At the ML-r²SCAN, quasi-harmonic to first order level, Mg3MnTe4 in P-43m shows a mean linear thermal expansion at 300 K by r2SCAN of 5 10⁻⁶/K. According to ML-r²SCAN, Hf6Mg2Fe3Ni3Sb4 in I-42d has a hole mass of 2.1 m_e.